ML estimates for known or invented materials (not simulated directly)

With ML-r2SCAN, we obtain for CrSi on Si(001), with segregated P an interface energy of 1.5 J/m².

With ML-r2SCAN, we obtain for a Ca5Ge3/diamond(110) stack an interface energy of 3.9 J/m².

Calculations on a TaMoN/β-Ga2O3(100) stack with ML-r2SCAN yield an interface energy of -1.9 J/m².

With ML-r2SCAN, we obtain for a PtTe2/GaAs(110) stack an interface energy of 0.6 J/m².

With ML-r2SCAN, we obtain for a TaB2/AlGaAs2(110) stack an interface energy of 1.3 J/m².

With ML-r2SCAN, we obtain for an AuCu/Si(111) stack an interface energy of 0.6 J/m².

Calculations on a RhGa/Si(110) stack with ML-r2SCAN yield an interface energy of 0.2 J/m².

With ML-r2SCAN, we obtain for a WC/AlN(10-10) stack an interface energy of 3.9 J/m².

Calculations on TiAl3 on AlSb(110) with ML-r2SCAN yield an interface energy of 1.3 J/m².

With ML-r2SCAN, we obtain for a VSi2/CdS(10-10) stack an interface energy of 1.6 J/m².

With ML-r2SCAN, we obtain for a ScPd2Ga/Cd2SeTe(001) stack an interface energy of 0.0 J/m².

Calculations on a V2C/Si(111) stack, with Sb segregated at the interface with ML-r2SCAN yield an interface energy of 1.3 J/m².

Calculations on a RuZn3/ZnO(000-1) stack with ML-r2SCAN yield an interface energy of 1.1 J/m².

Calculations on a NiAl/6H-SiC(000-1) stack with ML-r2SCAN yield an interface energy of 2.1 J/m².

With ML-r2SCAN, we obtain for a Sn/6H-SiC(000-1) stack an interface energy of 1.6 J/m².

Calculations on a CuGa2/Ge(110) stack with ML-r2SCAN yield an interface energy of 0.7 J/m².

Calculations on a W/AlSb(001) stack with ML-r2SCAN yield an interface energy of 1.8 J/m².

Calculations on a Cu2As/CdSe(0001) stack with ML-r2SCAN yield an interface energy of 0.3 J/m².

Calculations on Au on AlN(10-10) with ML-r2SCAN yield an interface energy of 2.0 J/m².

With ML-r2SCAN, we obtain for a TaNi2/Si(001) stack, with Sc segregated at the interface an interface energy of -0.1 J/m².

With ML-r2SCAN, we obtain for a NbIr/SiGe(110) stack an interface energy of 0.4 J/m².

Calculations on a Ni2B/Ga2AsSb(001) stack with ML-r2SCAN yield an interface energy of 1.1 J/m².

Calculations on an Au2Pb/3C-SiC(001) stack with ML-r2SCAN yield an interface energy of 1.1 J/m².

With ML-r2SCAN, we obtain for a TaN/AlSb(110) stack an interface energy of -0.6 J/m².

Calculations on WSi2 on AlGaSb2(110) with ML-r2SCAN yield an interface energy of 1.8 J/m².

With ML-r2SCAN, we obtain for ScGa3 on AlGaN2(0001) an interface energy of 0.5 J/m².

Calculations on an α-FeSi2/AlGaN2(10-10) stack with ML-r2SCAN yield an interface energy of 1.9 J/m².

Calculations on HfPt3 on β-Ga2O3(001) with ML-r2SCAN yield an interface energy of 1.2 J/m².

With ML-r2SCAN, we obtain for a Zr3In/Si(110) stack, with Mg segregated at the interface an interface energy of -0.2 J/m².

With ML-r2SCAN, we obtain for VIr3 on InAlAs2(110) an interface energy of 1.1 J/m².

Calculations on a TaIr3/AlN(10-10) stack with ML-r2SCAN yield an interface energy of 2.9 J/m².

Calculations on an YIr2/3C-SiC(001) stack with ML-r2SCAN yield an interface energy of 1.5 J/m².